Rough figures, taken from calculations and perturbed at random.

At the approximate r2SCAN meta-GGA level, the double acceptor level (2−/−) above Ev for the Zr–Zr complex (Zr_Al–Zr_Al) in AlN (aluminium nitride) is about 4.97 eV.
Entry for Si on Hf's site next to W on Hf's site in monoclinic HfO2 (P21/c): approximate PBE0 double acceptor level (2−/−) above Ev = 5.57 eV.
The double donor level (+/2+) above Ev obtained with approximate HSE06 hybrid DFT for the P–P complex (P_Ge–P_Ge) in zinc-blende Si0.5Ge0.5 (alloy with ordered site occupancy) (remark: P_Ge–P_Ge can rearrange into a lower defect) is about 0.8 eV.
Q: What is the approximate PBE0 double donor level (+/2+) above Ev for Hf on Si's site next to N on O's site in alpha-quartz SiO2 (P3221)? A: 1.67 eV.
In approximate PBE0, the double donor level (+/2+) above Ev associated with the Ga–W complex (Ga_Hf–W_Hf) in ordered Hf0.5Zr0.5O2 (#7, alloy with ordered site occupancy) (remark: a level of Ga_Hf–W_Hf may be missing) is 0.92 eV.
In this work, the transition level (0/2+) above Ev for the Cl–Cl complex (Cl_Se–Cl_Se) in 2H-tungsten(IV) selenide (remark: Cl_Se–Cl_Se(+2) has its parts in two layers) at the approximate HSE06 hybrid DFT level is about 0.5 eV.
Approximate r2SCAN meta-GGA predicts the transition level (2−/0) above Ev for an O vacancy in HfSiO4 (hafnium orthosilicate) (#141) to be 5.25 eV.
Q: What is the approximate HSE06 hybrid DFT transition level (0/2+) above Ev for S on As's site next to a vacancy of As in zinc-blende GaAs (F-43m) (remark: the host may rearrange around S_As–v_As(0); S_As–v_As can rearrange into a lower defect)? A: about 0.3 eV.
Approximate r2SCAN meta-GGA predicts the donor level (0/+) above Ev for the Si–Si complex (Si_B–Si_B) in cubic boron monoarsenide to be about 1.43 eV.
The value we adopt for the approximate r2SCAN meta-GGA donor level (0/+) above Ev of the Ca–H complex (Ca_Al–H_i) in AlN (aluminium nitride) is about -0.3 eV.
We report the approximate HSE06 hybrid DFT transition level (+/3+) above Ev for the F–vacancy complex (F_O–V_O) in HfSiO4 (hafnium orthosilicate) (#141) as about 3.0 eV.
